Machine-learning estimates, not calculations

formula, functional, remark, result
P63/mmc Tb(0001) on Fm-3m TaC(100), surrogate r²SCAN+rVV10, -, interface separation energy 2.84 J m-2
ZrNi3(10-10)/SrSn(111), surrogate r²SCAN+rVV10, -, interface separation energy 2.35 J m-2
LuMg(100)/NiSb(10-10), surrogate r²SCAN+rVV10, -, interface separation energy 2.58 J m-2
MgB2(10-11)/TaB2(10-11), surrogate r²SCAN+rVV10, -, interface separation energy 4.42 J m-2
ZrTe(10-11)/BaSiO3(001), surrogate r²SCAN+rVV10, this method failed a lab check: work of separation, interface separation energy 1.21 J m-2
Ti9Se2(100)/Nb3B4(001), surrogate r²SCAN+rVV10, -, interface separation energy 4.48 J m-2
Cu3Al(021)/Pt2Te3(0001), surrogate r²SCAN+rVV10, -, interface separation energy 1.03 J m-2
VIr3(110)/c-BN(110), surrogate r²SCAN+rVV10, this method failed a lab check: work of separation, interface separation energy 3.07 J m-2
F-43m GaP(110) on Fm-3m RbCl(110), surrogate r²SCAN+rVV10, -, interface separation energy 0.29 J m-2
Al(110)/TaTe4(100), surrogate r²SCAN+rVV10, -, interface separation energy 0.67 J m-2
Os(10-11)/ZnGeN2(100), surrogate r²SCAN+rVV10, this method failed a lab check: work of separation, interface separation energy 3.31 J m-2
Sr(001) deposited on Ca-terminated CaSnO3(010), surrogate r²SCAN+rVV10, this method failed a lab check: a work of adhesion's change between two substrates, work of interfacial separation per unit area 1.1 J m-2
TaNi2(001)/CoGa(110), surrogate r²SCAN+rVV10, -, interface separation energy 3.78 J m-2
hexagonal NbN(10-12)/Ir3Ge7(100), surrogate r²SCAN+rVV10, -, interface separation energy 3.97 J m-2
Fd-3m LaNi2(110) on Pm-3m YB6(110), surrogate r²SCAN+rVV10, -, interface separation energy 3.57 J m-2
P63mc ZnO(10-10) on Pnma Sr2Sn(100), surrogate r²SCAN+rVV10, -, interface separation energy 1.52 J m-2
I4/mmm TaNi2(110) on P4/mbm Nb3B2(100), surrogate r²SCAN+rVV10, -, interface separation energy 4.96 J m-2
Ba2MgWO6(111)/Ge(110), surrogate r²SCAN+rVV10, -, interface separation energy 0.92 J m-2
Pnma LaRhO3(110) on R-3m RbNdO2(0001), surrogate r²SCAN+rVV10, -, interface separation energy 1 J m-2
Nb2Se(001)/Li(100), surrogate r²SCAN+rVV10, -, interface separation energy 1.2 J m-2
Cr2AlC(0001)/AgYTe2(101), surrogate r²SCAN+rVV10, this method failed a lab check: work of separation, interface separation energy 2.19 J m-2
Ti3SiC2(10-12)/NaI(100), surrogate r²SCAN+rVV10, this method failed a lab check: work of separation, interface separation energy 0.45 J m-2
PaN(100)/Rb2PtC2(10-10), surrogate r²SCAN+rVV10, this method failed a lab check: work of separation, interface separation energy 0.45 J m-2
LaMg2(100)/LaS(100), surrogate r²SCAN+rVV10, -, interface separation energy 0.98 J m-2